Surrogate-model predictions

{"compound": "cubic TiRu (110) on monoclinic NbSb2 (20-1)", "method": "ML-r2SCAN+rVV10", "interfacial work of separation [J m-2]": 3.05}
{"compound": "P42/mnm V8N(110) on Pm-3m RbGeI3(100)", "method": "ML-r2SCAN+rVV10", "remark": "this method failed a lab check: work of separation", "interfacial work of separation [J m-2]": 1.9}
{"compound": "cubic Ac (100) on cubic GaP (110)", "method": "ML-r2SCAN+rVV10", "remark": "this method failed a lab check: work of separation", "interfacial work of separation [J m-2]": 1.79}
{"compound": "Fm-3m Cu(111) on Cmcm ScGe2(010)", "method": "ML-r2SCAN+rVV10", "interfacial work of separation [J m-2]": 2.74}